Q: What does ML-r²SCANh give for KBaInWO6 [F-43m]?
A: The static dielectric constant is 22.7.

Task: estimate the ML-r²SCAN+rVV10 result for monoclinic VNbTi3O11 [No. 11].
Answer: mean electron effective mass 1.85 m_e

Q: What does ML-DFT-r2SCAN give for amorphous SiO2/HfO2 with an oxide layer of 75% Zr and 25% Nb (remark: a learned potential made the glass; this method failed a lab check; the HfO2 is largely crystalline)?
A: The threshold shift is -0.087 V.

Task: estimate the ML-DFT-HSE06 result for rhombohedral BeMgO2 [No. 166].
Answer: electronic permittivity 2.92

Task: estimate the ML model of a dielectric-dependent hybrid + SOC result for Ca0.5Pb0.5HfO3/AgNbO3 on NaTaO3(001) (remark: this method failed a lab check).
Answer: hole barrier from the first layer into the second 0.32 eV

Q: What does ML-r²SCAN+U on a learned potential's paths give for Y migration by the vacancy mechanism in YVO3 [Immm] (charge: 3, path: the easiest)?
A: The migration barrier is 2.49 eV.

Task: estimate the ML-r²SCAN+rVV10 with HSE06 band edges result for the CuAl (001)/GST124 (0001) interface (remark: this method failed a lab check).
Answer: electron barrier -0.07 eV

Task: estimate the ML-DFT-r2SCAN result for tetragonal Ta2Ti6O [No. 139].
Answer: plasma frequency 3.36 eV

Task: estimate the ML-r²SCAN with HSE06's shift result for a-Hf19La15.1Si4.7O43.4N17.7 (remark: a learned potential made the glass; this method failed a lab check).
Answer: predicted Tauc gap 3.74 eV

Q: What does ML-r²SCAN with HSE06 band edges give for a Ba_{Cs} center in tetragonal Mg3CsPTe2 [No. 131] (remark: further charges may be stable)?
A: The transition level above valence band (+1/0) is 2.34 eV.

Q: What does ML-DFT-HSE06 give for monoclinic PuAg2Na2Se4 [No. 12]?
A: The electronic permittivity is 7.29.

Task: estimate the ML-HSE06 + SOC result for germanium/ZnCdS (Zn fraction 0.625) grown on Ge(001) (remark: this method failed a lab check).
Answer: electron barrier from the first layer into the second -0.15 eV

Q: What does ML-DFT-r2SCAN give for tetragonal GaAg2BTe4 [No. 82]?
A: The shear modulus is 19.8 GPa.

Q: What does ML-DFT-r2SCAN give for Rh at infinite dilution in palladium?
A: The heat of solution from its element is 0.22 eV.

Q: What does ML-DD-RSH-CAM give for Al on P's site in Ca3AlP3 [Pnma] (remark: further charges may be stable)?
A: The transition level above valence band (+1/0) is 0.59 eV.

Task: estimate the ML-DFT-r2SCAN result for a neutral O vacancy in Ba6PO4(AsO4)3 [R3m] (O-rich).
Answer: formation energy 2.00 eV

Task: estimate the ML-r²SCAN+rVV10 result for iron (110) on top of dimolybdenum boride (101) (CuAl2 structure) (remark: this method failed a lab check).
Answer: work of separation 4.78 J/m²

Q: What does ML-r²SCAN+rVV10 with HSE06 band edges give for molybdenum disulfide monolayer supported on palladium (110) (remark: this method failed a lab check)?
A: The electron barrier is 0.91 eV.

Q: What does ML-r²SCAN+rVV10 with HSE06 band edges give for iridium (001) on top of niobium pentoxide (110) (B-type pentoxide structure)?
A: The electron barrier is 1.36 eV.

Task: estimate the ML-r²SCAN with HSE06 band edges result for a Mn_{Ga} center in rhombohedral Ga3O7P [No. 160] (remark: further charges may be stable).
Answer: transition level above valence band (0/-1) 3.77 eV

Task: estimate the ML-r²SCAN+U result for triclinic Ag2FeGaRb4F12 [No. 2].
Answer: shear modulus 14.5 GPa

Task: estimate the ML-DFT-r2SCAN result for the (100) surface of LaAl2 [Fd-3m].
Answer: work function 3.09 eV

Task: estimate the ML-DFT-PBEsol result for tetragonal Ru2MoSc15C6 [No. 139].
Answer: formation energy -0.39 eV/atom

Q: What does ML-DFT-HSE06 give for a Mn_{Ni} center in monoclinic NiH2P2O7 [No. 15] (remark: further charges may be stable)?
A: The transition level above valence band (0/-1) is 5.18 eV.

Q: What does ML-G0W0 with spin-orbit coupling give for monoclinic GaEr2Li3Cs4O8 [No. 5] (remark: 4f levels left out)?
A: The predicted band gap is 5.47 eV.

Q: What does ML-r²SCAN+rVV10 with HSE06 band edges give for Pnma LaYO3(100) on Fm-3m BaTe(100)?
A: The valence offset (film less substrate) is -2.01 eV.

Q: What does ML-r²SCAN+rVV10 with HSE06 band edges give for a sodium chloride (110)/barium ditelluride (101) junction?
A: The valence offset (film less substrate) is -3.91 eV.

Task: estimate the ML-r²SCAN+rVV10 with HSE06 band edges result for an osmium monosilicide (110)/zinc cyanamide (110) junction.
Answer: valence offset (film less substrate) 2.28 eV

Q: What does ML-DFT-r2SCAN give for the hexagonal Ag8NiInMg8 (10-10) surface [No. 187]?
A: The work function is 3.96 eV.

Task: estimate the ML-DFT-r2SCAN result for the monoclinic Tc2PaY2 (20-1) surface [No. 15].
Answer: surface energy 1.33 J/m2

Task: estimate the ML-r²SCAN+rVV10 result for monolayer BiOCl on Pb(111).
Answer: unrelaxed work of separation 0.29 J/m²

Task: estimate the ML-r²SCAN+rVV10 result for Cs2NaYBr6 [Fm-3m].
Answer: mean electron effective mass 1.82 m_e